Surrogate-model predictions

- cubic ZnGa2O4(111)/rhombohedral RbDyO2(0001) junction: ML-r2SCAN+rVV10 W_sep 1.38 J/m2
- tetragonal InGaP2(100) [zincblende (110)]/tetragonal SnO2(110) junction: ML-r2SCAN+rVV10 W_sep 1.42 J/m2
- cubic ScRh3(100)/orthorhombic CoB(210) junction: ML-r2SCAN+rVV10 W_sep 4.61 J/m2
- hexagonal ThNi2(10-11)/hexagonal Co(10-10) junction: ML-r2SCAN+rVV10 W_sep 3.56 J/m2
- orthorhombic V3B4(001)/tetragonal CuBSe2(103) junction: ML-r2SCAN+rVV10 (remark: this method failed a lab check: work of separation) W_sep 2.37 J/m2
- orthorhombic Ti3B4(001)/monoclinic AlNbO4(110) junction: ML-r2SCAN+rVV10 (remark: this method failed a lab check: work of separation) W_sep 2.05 J/m2
- cubic YZn(111)/hexagonal SrCuAs(0001) junction: ML-r2SCAN+rVV10 (remark: this method failed a lab check: work of separation) W_sep 1.76 J/m2
- Pnma Sb2S3(100) on F-43m BeSe(100): ML-r2SCAN+rVV10 W_sep 0.42 J/m2